Estimates, from a fitted model

Columns: ML-estimated energy gap [electronvolts]; ML-estimated bulk modulus [GPa]
Cs1.98Tl0.02RbBiCl6 | 3.28, 15
Mg3Cd8Te9Se2 | 1.95, 42
Ag5Mo2S4Cl9 | 2.18, 23
GaAgTeSe | 1.44, 46
CaH4I0.1Cl1.9O2 | 6.81, 25
In3KTe5 (indium potassium telluride) | 1.44, 16
Al2.7Si0.3O4 | 7.29, 200
LaZnTeO | 2.28, 61
MgIn4Se7 (magnesium indium selenide) | 1.78, 38
Rb0.97K0.03RuF4 (rubidium potassium ruthenium fluoride) | 1.94, 41
BaNa2SiC4 | 2.31, 43
Gd(YTe2)3 | 0.63, 49
Rb2SnI5Br | 1.41, 11
Na2TiAg2S4 (sodium titanium silver sulfide) | 2.07, 34
Be0.3Zn0.7O | 4.17, 160
Rb2SiI6 | 2.08, 12